Surrogate-model predictions

hexagonal SrPd5 (10-10)/tetragonal TaNi2 (110) stack; ML-estimated r²SCAN+rVV10; work of separation: 4.28 J/m²
hexagonal MoP (10-10)/cubic SiC2N4 (110) stack; ML-estimated r²SCAN+rVV10 (remark: this method failed a lab check: work of separation); work of separation: 0.53 J/m²
rhombohedral CuAlO2 (01-12)/tetragonal AuBr (001) stack; ML-estimated r²SCAN+rVV10; work of separation: 0.34 J/m²
Cmcm CaAg(010) on Pm-3m LiTl(100); ML-estimated r²SCAN+rVV10; work of separation: 1.2 J/m²
orthorhombic NaMgF3 (010)/rhombohedral MgCN2 (01-12) stack; ML-estimated r²SCAN+rVV10; work of separation: 0.82 J/m²
Co (0001) on top of cubic perovskite-type SrVO3 (110); ML-estimated r²SCAN+rVV10 (remark: this method has passed no lab check, and failed one on pairs that react); work of separation: 1.53 J/m²
cubic Ni (100)/orthorhombic Bi2Al4O9 (001) stack; ML-estimated r²SCAN+rVV10 (remark: this method failed a lab check: work of separation); work of separation: 1.15 J/m²
Im-3m W(100) on Fd-3m ZnAl2S4(100); ML-estimated r²SCAN+rVV10 (remark: this method failed a lab check: work of separation); work of separation: 2.6 J/m²
hexagonal MgTe (10-10)/trigonal HfSe2 (0001) stack; ML-estimated r²SCAN+rVV10; work of separation: 0.22 J/m²
Fm-3m Co2FeAl(110) on R-3m Bi(0001); ML-estimated r²SCAN+rVV10; work of separation: 1.38 J/m²
hexagonal Mg (10-11)/tetragonal ZrSiS (001) stack; ML-estimated r²SCAN+rVV10; work of separation: 0.97 J/m²
hexagonal LaGa2 (10-11)/rhombohedral Sb2Te3 (0001) stack; ML-estimated r²SCAN+rVV10 (remark: this method failed a lab check: work of separation); work of separation: 0.78 J/m²
hexagonal C (0001)/rhombohedral YOF (0001) stack; ML-estimated r²SCAN+rVV10 (remark: this method failed a lab check: work of separation); work of separation: 0.28 J/m²
orthorhombic Zr3AlN (001)/tetragonal Gd2BiO2 (103) stack; ML-estimated r²SCAN+rVV10; work of separation: 2.3 J/m²
cubic Ta3Al2C (110)/tetragonal AlInP2 (112) [zincblende (110)] stack; ML-estimated r²SCAN+rVV10 (remark: this method failed a lab check: work of separation); work of separation: 2.3 J/m²
P213 PtAl(111) on Pm-3n V3Sn(111); ML-estimated r²SCAN+rVV10; work of separation: 4.65 J/m²